A fitted model's guesses (not first-principles results)

ML-r²SCAN+rVV10 with HSE06 band edges gives SnO2(101) with a Mo(110) overlayer a Schottky barrier height for electrons of -0.3 eV.

ML-r²SCAN+rVV10 with HSE06 band edges gives BaWO4(101) with an In(101) overlayer a Schottky barrier height for electrons of 2.2 eV.

ML-r²SCAN+rVV10 with HSE06 band edges predicts that SnO2(100) with a TiN(001) overlayer has a Schottky barrier height for electrons of -0.7 eV.

ML-r²SCAN+rVV10 with HSE06 band edges gives Pt3Sn(111) on HfO2(110) (polar orthorhombic hafnia structure) a Schottky barrier height for electrons of 3.3 eV.

ML-r²SCAN+rVV10 with HSE06 band edges gives LaGaO3(120) with a Pd(001) overlayer a Schottky barrier height for electrons of 3.0 eV.

ML-r²SCAN+rVV10 with HSE06 band edges gives Ta3N5(011) with a TiN(001) overlayer a Schottky barrier height for electrons of 0.0 eV.

ML-r²SCAN+rVV10 with HSE06 band edges gives AlN(11−20) with a Co(0001) overlayer a Schottky barrier height for electrons of 2.9 eV.

ML-r²SCAN+rVV10 with HSE06 band edges predicts that Pt(111) on SnO2(110) (rutile structure) has a Schottky barrier height for electrons of 0.3 eV.

ML-r²SCAN+rVV10 with HSE06 band edges predicts that Cd(0001) on KCl(001) (rock salt structure) has a Schottky barrier height for electrons of 2.8 eV.

ML-r²SCAN+rVV10 with HSE06 band edges predicts that CuZn(110) on WO3(010) (monoclinic tungsten trioxide structure) has a Schottky barrier height for electrons of 0.0 eV.

ML-r²SCAN+rVV10 with HSE06 band edges gives Sr-terminated SrHfO3(101) with a Ca(001) overlayer a Schottky barrier height for electrons of 1.1 eV.

ML-r²SCAN+rVV10 with HSE06 band edges gives LaPO4(010) with a CuZn(110) overlayer a Schottky barrier height for electrons of 3.6 eV.